Surrogate-model predictions

Q: What does ML-estimated HSE06 give for a Cu interstitial next to interstitial F in monoclinic HfO2 [P21/c]?
A: The binding energy of the complex formed via Cu_i(-1) + F_i(-1) → Cu_i–F_i(-2) is 0.22 eV.

Task: estimate the ML-predicted HSE06 result for Sb on the C site complexed with vanadium on the Si site in 4H-carborundum [P63mc].
Answer: binding energy (positive if they attract) (Fermi level at mid-gap) 0.9 eV

Q: What does ML-predicted HSE06 give for Zr substituting for Ga as a nearest neighbour of C occupying one Ga site in hexagonal GaN?
A: The binding energy when E_F lies at the valence band's top is -0.12 eV.

Task: estimate the surrogate HSE06 result for Sn on Al's site next to Sn on Al's site in α-Al2O3.
Answer: binding energy of the pair in charge state 0 0.96 eV